Properties predicted by machine learning for possibly hypothetical materials

With ML-r2SCAN+rVV10, we obtain for the (201̄) surface plane of Pr₂OsSi₂ (space group C2/m) a work function of 2.6 eV.
With ML-DFT-HSE06, we obtain for the (100) surface plane of Ba₁₂Ti₃Be₃P₁₄ (space group C2) (from the bulk band edges) an IP of 3.2 eV.
Calculations on La6In2Mo7O24 (space group C2/m) with ML-r2SCAN+U yield an incompressibility of 170 GPa.
With ML-DFT-r2SCAN, we obtain for the (121̄) surface plane of Sc₁₂In₁₁BiN₂₄ (space group Pm) a surface formation energy of 1.2 J/m^2.
Calculations on SrPdSn2 (space group R-3m) with ML-DFT-r2SCAN yield an unscreened plasma frequency of 4.4 eV.
With ML-r2SCAN+rVV10, we obtain for Pbam PbZrO₃(001)/I4/mmm Cs₂HgO₂(110) (remark: this method failed a lab check) an ideal work of separation (W_sep) of 1.1 J/m^2.
With ML-DFT-r2SCAN, we obtain for Ba₂Ag₅Sn₃ (space group Ibam) a predicted VBM–CBM gap of 0.0 eV.
With ML-r2SCAN+rVV10, we obtain for amorphous Hf88La12 oxynitride with 54% N (remark: a learned potential made the glass) an E of 149 GPa.
With ML-r2SCAN+rVV10, we obtain for Pnma Sb₂S₃(100)/P6₃/mmc Ta₂AlC(0001) (remark: this method failed a lab check) an ideal work of separation (W_sep) of 3.2 J/m^2.
With ML-r2SCAN+rVV10 with HSE06 band edges, we obtain for monolayer SnS2 on Cu(110) (remark: this method failed a lab check) an electron Schottky barrier of 0.6 eV.
Calculations on Y₇In₃C₂ (space group Cmmm) with ML-DFT-r2SCAN yield an unscreened plasma frequency of 2.1 eV.
With ML-DFT-r2SCAN, we obtain for YC2 on AlP(001) an interfacial energy of 0.0 J/m^2.
Calculations on Ba2GaRhSe5 (space group P-1) with ML-DFT-PBEsol yield an incompressibility of 38 GPa.
With ML-r2SCAN+rVV10 with HSE06 band edges, we obtain for Pm3̄m K₃OI(100) on a Pm3̄m Ca₃BiN(100) substrate a valence band offset (K₃OI relative to Ca₃BiN) of -2.5 eV.
With ML-DFT-r2SCAN, we obtain for CrPd₆Au (space group P4/mmm) a shear modulus of 51 GPa.
With ML-r2SCAN+U, we obtain for Sr₂GaCrO₅ (space group Pmc2₁) a shear modulus of 67 GPa.
With ML-DFT-r2SCAN, we obtain for KMg₆ScO₈ (space group P1) an incompressibility of 132 GPa.
Calculations on the Pb(111)/KTaO₃(110) interface with ML-r2SCAN+rVV10 (remark: this method failed a lab check) yield a separation work of 0.4 J/m^2.
With an ML model of the study of adsorption in HSE06+D4 (starting from r2SCAN's structures), we obtain for the (001) surface plane of Ni₂₉Sc₅P₅ (space group Pmmm) a ΔE_ads of N (HSE06-D4) of -1.0 eV.
Calculations on the (001) surface plane of InSnSe₂ (space group P4/mmm) with ML-r2SCAN+rVV10 yield a work function of 4.2 eV.
With ML-DFT-r2SCAN, we obtain for the (101) surface plane of Hf₂₄ZrSi₇O₆₄ (space group P4̄2m) an IP of 7.0 eV.
With ML-r2SCAN+rVV10 with HSE06 band edges, we obtain for monolayer ZrS3 on TiSe2 (remark: this method failed a lab check) an electron Schottky barrier of 0.8 eV.
Calculations on a-In₁₈Sb₄₃Se₃₉ (at.%) with ML-r2SCAN with HSE06's shift (remark: a learned potential made the glass; this method failed a lab check) yield a predicted Tauc band gap of 0.4 eV.
Calculations on ordered Hf₀.₇₅Ti₀.₂₅O₂ (space group P1) with ML-r2SCAN+rVV10 yield a shear modulus of 89 GPa.
Calculations on Fe₄OF₁₁ (space group P1̄) with ML-r2SCAN+U yield a mh of 11 m_0.
Calculations on CuPS3 (space group P42/mnm) with ML-DFT-HSE06 yield an electronic part of the relative permittivity (εel) of 5.5.
With ML-r2SCAN+rVV10 with HSE06 band edges, we obtain for P4̄m2 CdZnTe₂(100) [zincblende (110)] with a P4₂/mnm RuO₂(100) overlayer (remark: this method failed a lab check) an electron Schottky barrier of 1.1 eV.
With ML-DFT-r2SCAN, we obtain for the (21-30) surface of PtW2N3 (space group P-6m2) a surface formation energy of 2.7 J/m^2.
Calculations on the (011̄) surface plane of NF₃ (nitrogen trifluoride) (space group P1̄) (from the bulk band edges) with ML-DFT-HSE06 yield an IP of 10.1 eV.
With ML-DFT-r2SCAN, we obtain for CaLa2SnO6 (space group P21/c) an electron effective mass of 0.9 m_0.
With ML-DFT-HSE06, we obtain for Cl on O's site in Sc3Ag4BO8 (space group P3m1) (remark: further charges may be stable) an E(0/-) - E_VBM of 2.6 eV.
Calculations on BaGeSi (space group Cmmm) with ML-DFT-r2SCAN yield a shear modulus of 28 GPa.